formula	symmetry	system	method	solution energy relative to the elemental solute [eV]
W	Im-3m	dilute Sn solute	ML-r2SCAN	1.84
germanium	I4/mmm, #139	isolated Pb impurity	ML-r2SCAN	1.06